Estimates for ideal, clean interfaces

cubic Mo3Ge(100)/monoclinic scandium tantalate (010) interface
functional: ML-estimated r²SCAN+rVV10
remark: this method failed a lab check: work of separation
separation work: 1.67 J m-2

cubic TmMg(110)/trigonal dititanium oxide (01-11) interface
functional: ML-estimated r²SCAN+rVV10
separation work: 2.45 J m-2

Pnma PtSi(101) on Cmcm TaB(111)
functional: ML-estimated r²SCAN+rVV10
separation work: 3.58 J m-2

hexagonal beryllium(0001)/cubic gallium arsenide (110) interface
functional: ML-estimated r²SCAN+rVV10
remark: this method failed a lab check: work of separation
separation work: 1.27 J m-2

α-MoB(001)/hexagonal beryllium(10-11) interface
functional: ML-estimated r²SCAN+rVV10
separation work: 4.59 J m-2

film of aluminum(001) on boron oxide (01−11)
functional: ML-estimated r²SCAN+rVV10
remark: this method failed a lab check: a work of adhesion's change between two substrates
ideal work of separation (W_sep): 0.21 J m-2

D88 pentatitanium trisilicide (0001)/fcc palladium(111) interface
functional: ML-estimated r²SCAN+rVV10
separation work: 4.67 J m-2

P4132 Ta3Al2C(110) on Pm-3m Ni3Si(100)
functional: ML-estimated r²SCAN+rVV10
separation work: 4.98 J m-2